Machine-learning estimates, not calculations

formula, theory, remark, W_sep [J/m²]
film of MoP(0001) on TiRu(110), ML-estimated r2SCAN+rVV10, -, 5.04
film of MoSi2(101) on MgB2(10-10), ML-estimated r2SCAN+rVV10, -, 3.4
film of YGe(111) on Rh2P(111), ML-estimated r2SCAN+rVV10, -, 2.54
P4/nmm LaCuOS(001) on Fm-3m LiI(100), ML-estimated r2SCAN+rVV10, -, 0.81
film of ZrSi2(021) on Ni3Sn4(001), ML-estimated r2SCAN+rVV10, -, 1.99
P63/mmc Ti2AlC(0001) on Pm-3m ScPt3(100), ML-estimated r2SCAN+rVV10, -, 5.55
film of Na2S(111) on CaTiO3(010), ML-estimated r2SCAN+rVV10, -, 0.96
P-3m1 Co2AlSi2(01-11) on Immm V3B4(001), ML-estimated r2SCAN+rVV10, -, 4.15
film of Pt2Te3(0001) on hexagonal BN(0001), ML-estimated r2SCAN+rVV10, this method failed a lab check: work of separation, 0.28
P63/mmc Mg(10-11) on Pmmn RuB2(001), ML-estimated r2SCAN+rVV10, -, 3.19
film of Nd(0001) on Mo5Si3(110), ML-estimated r2SCAN+rVV10, -, 3.2
film of Cu(110) on Nb6C5(110), ML-estimated r2SCAN+rVV10, -, 3.66
Im-3m K(111) on R-3m KPrO2(0001), ML-estimated r2SCAN+rVV10, this method failed a lab check: work of separation, 0.29
film of TmTl(110) on CoSn2(110), ML-estimated r2SCAN+rVV10, -, 1.93
film of LiGa(110) on Ti5Te4(100), ML-estimated r2SCAN+rVV10, -, 0.72
film of TlInSe2(110) on NaErS2(10-14), ML-estimated r2SCAN+rVV10, -, 0.49
film of NiSi(001) on PtSn(10-10), ML-estimated r2SCAN+rVV10, -, 2.15
film of PdGe(101) on InGaN2(110) [wurtzite (10-10)], ML-estimated r2SCAN+rVV10, this method failed a lab check: work of separation, 1.89
F-43m InP(100) on P4/nmm Ba2OTe(001), ML-estimated r2SCAN+rVV10, -, 0.52
film of Nb(110) on MgB2(0001), ML-estimated r2SCAN+rVV10, -, 6.97
film of TaN(10-10) (P-6m2) on SrTl(111), ML-estimated r2SCAN+rVV10, -, 1.42
P63/mmc Pm(0001) on P63/mmc Mo2GaC(10-12), ML-estimated r2SCAN+rVV10, -, 3.33
Cu(111)/ζ-Fe2N-structured Mo2C(111) interface, ML-estimated r2SCAN+rVV10, "this method has passed no lab check, and failed one on pairs that react", 3.09
film of Zr2InN(0001) on YbSi2(10-11), ML-estimated r2SCAN+rVV10, -, 3.2